ML estimates for materials that may not exist (not calculations)

Y₉Mg₉Mn₄Ni₈ (C2/m) | ML-r2SCAN | Poisson's ratio 0.293
CsRbZnSn (Ama2) | ML-r2SCAN | Poisson's ratio 0.274
EuOBr (Pnma) | ML-r2SCAN+rVV10 | Poisson's ratio 0.275
TeAl₄Sb₅ (R3m) | ML-r2SCAN+rVV10 | Poisson's ratio 0.302
Y₃Ga₂Si₃ (Cmcm) | ML-r2SCAN | Poisson's ratio 0.232
MgV(AsO₄)₂ (P2₁/m) | ML-r2SCAN | Poisson's ratio 0.200
BaSr₁₄Mg (Amm2) | ML-r2SCAN | Poisson's ratio 0.275
Ca2OTe (P4/nmm) | ML-r2SCAN+rVV10 | Poisson's ratio 0.319